Calculated results with some random noise added

We ran approximate HSE06 on an O interstitial defect neighboring substitutional C in silicon-I and found that its complex binding energy for (C_Si-O_i)^{×} formed from C_Si^{×} + O_i^{×} (positive if bound) is 0.26 eV.
When substitutional Sc on the Al site neighboring substitutional Mg on the Al site in wurtzite aluminum nitride (P63mc) is calculated with approximate HSE06, the complex binding energy for neutral pair from neutral constituents (positive if bound) is 0.35 eV.
We ran approximate HSE06 on substitutional B on the Ga site neighboring substitutional As on the N site in wurtzite gallium(III) nitride (remark: As_N–B_Ga(+4) may not be converged) and found that its complex binding energy for Fermi level at the valence band maximum (positive if bound) is 1.7 eV.
When S on O's site next to Zr on Si's site in α-quartz SiO2 (P3221) is calculated with approximate HSE06, the complex binding energy for neutral pair from neutral constituents (positive if bound) is 0.04 eV.